{"formula": "BaTe2 (100) (I4/mcm)/Si (111) (Fd-3m), lattice match 2", "xc": "ML-r2SCAN+rVV10 with HSE06 band edges", "valence band offset ΔE_v (positive if lower in Si) [eV]": 0.11}
{"formula": "junction between Ge0.96875Si0.03125 and Si0.6875Ge0.1875Sn0.125 (substrate: Si0.625Ge0.375(001))", "xc": "ML-HSE06 + spin-orbit coupling", "remark": "this method failed a lab check", "conduction band offset ΔE_c (positive if lower in Si0.03125Ge0.96875) [eV]": -0.32}
{"formula": "RuTa2V3", "sg": "R-3m", "case": "(02-21)-oriented surface", "xc": "ML-r²SCAN", "electron work function [eV]": 4.08}
{"formula": "Ag3MgZr5", "sg": "P63/mcm", "xc": "ML-r²SCAN", "ΔH_f [eV atom⁻¹]": -0.02}
{"formula": "trirutile MgO6Ta2", "case": "V_Mg^×, Mg-rich", "xc": "ML-r²SCAN", "formation enthalpy [eV]": 9.30}
{"formula": "IrPt2Zn", "sg": "P4/mmm", "xc": "ML-r²SCAN", "ΔH_f [eV atom⁻¹]": -0.26}
{"formula": "SrNiY4", "sg": "Cmcm", "case": "Y and Ni on each other's sites, charge: 0", "xc": "ML-r²SCAN", "energy required to interchange two atoms on nearby lattice sites [eV]": 2.16}
{"formula": "LuSeSi", "sg": "R-3m", "xc": "ML-HSE06 with spin-orbit coupling", "predicted band gap [eV]": 0.54}